Machine-learned estimates follow: all values approximate what the named method would give, and none is a calculation or measurement. Some random noise has been added.

At the ML-predicted HSE06 level, the pair stabilization energy (energy saved by combining two neutral defects into a neutral complex) for polar orthorhombic HfO2 containing the O monovacancy and B at an interstitial site as nearest neighbours is 1.1 eV.
In ML-predicted HSE06, the pair dissociation energy (energy needed to split the neutral pair into isolated neutral defects) associated with In2O3 with one Mo atom in place of a host In atom sitting right next to an extra Ru atom between lattice sites is 0.2 eV.
We consider the 1NN complex of As on the Zn sublattice with Zr at an interstitial site in zinc-blende ZnSe, for which the ML-predicted HSE06 neutral-pair binding energy (positive when the pair is more stable than its separate neutral parts) is 2.7 eV.
The ML-predicted HSE06 value of the complex binding energy (sum of the two neutral formation energies minus that of the neutral pair) for monolayer MoS2 with one Cl atom adsorbed on the sheet sitting right next to one Al atom in place of a host Mo atom is 1.3 eV.
For a pair of adjacent defects in monolayer MoTe2 comprising one Zn atom adsorbed on the sheet and the Li_Te substitutional defect (remark: all defects neutral), we find the ML-predicted HSE06 pairwise binding energy to be about 2.0 eV.
The ML-predicted HSE06 value of the pairwise binding energy for Ta on the W sublattice adjacent to one C atom in place of a host W atom in bulk 2H-WSe2 (remark: all defects neutral) is -0.2 eV.
The predicted neutral-pair binding energy for B at an interstitial site captured by a vacant As site in zinc-blende BAs, using ML-predicted HSE06, is 5.5 eV.
The short answer is that the ML-predicted HSE06 binding energy for one Zr atom in place of a host Ge atom and the Li_Ge substitutional defect side by side in GeO2 (P3121) (remark: all defects neutral) is 2.5 eV.
Our ML-predicted HSE06 estimate of the neutral complex binding energy for the O vacancy adjacent to Re on the Mg sublattice in MgO (Fm-3m) is 1.9 eV.
Property: pair dissociation energy (energy needed to split the neutral pair into isolated neutral defects); system: a single C vacancy as a nearest neighbour of one Sb atom in place of a host C atom in SiC (P63mc); ML-predicted HSE06 value: 2.0 eV.
The value we adopt for the ML-predicted HSE06 binding energy (energy released when two neutral defects form a neutral pair) of Ru occupying one W site and H substituting for Se on neighbouring sites in monolayer WSe2 is about 1.66 eV.
Using ML-predicted HSE06, we find that the complex binding energy (sum of the two neutral formation energies minus that of the neutral pair) for the nearest-neighbour configuration of Re occupying one Al site and the P_N substitutional defect in AlN is 2.2 eV.
With exchange and correlation described by ML-predicted HSE06, the binding energy (energy released when two neutral defects form a neutral pair) for Au at a site normally held by B and Cl at a site normally held by N in adjacent positions in the cubic BN lattice is about 3.2 eV.
The ML-predicted HSE06 number for the binding energy (energy released when two neutral defects form a neutral pair) of the H-on-N substitution directly beside H at a site normally held by N in BN (F-43m) is about 0.2 eV.
